At the ML-r2SCAN with HSE06 band edges level, a Mn vacancy in Ca8MnGe7O24 in P-1 (optimal growth conditions for forming the defect) (remark: further charges may be stable) shows a formation energy at the VBM for charge state +2 of 4.10 eV. According to ML-r2SCAN+rVV10 with HSE06 band edges, P-3m1 La2O3(0001) on R-3 HgPdF6(01-12) has an electron barrier from HgPdF6 into La2O3 of 4.06 eV. According to ML-r2SCAN+rVV10, Ba2ZnN2(101) with a hexagonal BN(0001) overlayer, coincidence cell 2 has a closest atomic contact across the interface of 3.24 angstrom. According to ML-r²SCAN, the cesium rubidium sulfide CsRbS4 in I-42d has a valence-band separation E_v1 − E_v2 of 0.003 eV. According to ML-r²SCAN, silver vanadium oxide (Ag2V4O11) in Cc has a bandgap (r2SCAN, SOC not included) of 1.22 eV. At the ML-r²SCAN level, the vanadium ruthenium silicide V2Ru3Si in Cmmm shows a single-crystal elastic constant C11 of 441 GPa. At the ML-r²SCAN level, Co2PtCu2 in P4/mmm shows an imaginary part of the interband dielectric function at 0.5 eV of 72. At the ML-r2SCAN+rVV10 level, the magnesium hafnium telluride MgHfTe3 in Pc shows an atomic volume of 31.4 Å3/atom. At the ML-r2SCAN+rVV10 shifted to the HSE06 gap level, BaLaAgS2Se in Cmcm shows an index of refraction n for 589 nm light of 2.58. At the ML-r²SCAN level, MgAl2C2 in Pnnm shows a vibrational Helmholtz free energy at 100 K of 82.4 meV per atom. At the ML-r²SCAN level, Te15Zn4B in Amm2 shows a density of 5.80 g cm⁻³. At the ML-r²SCAN level, SrC2 in P42/mnm shows an atomic volume of 19.7 Å3/atom. At the ML-r2SCAN+rVV10 level, the strontium lanthanum indium telluride Sr2LaInTe5 in Cmc2_1 shows a predicted slope of the minimum direct gap vs. ln(V/V_0) of 0.33 eV. According to ML-r²SCAN, Ho2NiSi3 in Fmmm has a density of 7.27 g cm⁻³. At the ML-r²SCAN level, SrCa7Zn4Ge8O28 in C2 shows a frequency of the highest polar LO mode of 867 1/cm. At the ML-r²SCAN level, the barium ruthenium fluoride BaRuF5 in P2_1/c shows a modulus of elasticity in tension of 53 GPa. At the ML-HSE06 level, AgBS2 in I-42d shows a refractive index n of 2.56. At the ML-r²SCAN level, the lanthanum nickel aluminum silicide LaNiAl4Si2 in P4/mmm shows a CIE L* of 78.1. At the ML-r2SCAN+rVV10 level, Ge2MoO7 in P2_1 shows a cohesive energy per atom of 5.27 eV per atom. At the ML-r²SCAN level, the Re-Ni compound ReNi4 in I4/m shows a cohesive energy per atom of 5.26 eV per atom. According to ML-r²SCAN, the Sr-La-Pd-Au compound Sr5La10Pd6Au4 in P-6m2 has an imaginary part of the interband dielectric function at 3 eV of 7.03. According to ML-r²SCAN, the Cr-Co compound Cr3Co in Cmmm has an imaginary part of the interband dielectric function at 1.25 eV of 28.7. At the ML-r²SCAN level, the Ta-Y-Ni compound TaYNi14 in P4/mmm shows a ρ_0λ product of 16.2 ×10⁻¹⁶ Ω m². According to ML-r²SCAN, K4Zr2Ge3O12 in R-3c has a single-crystal elastic constant C11 of 180 GPa.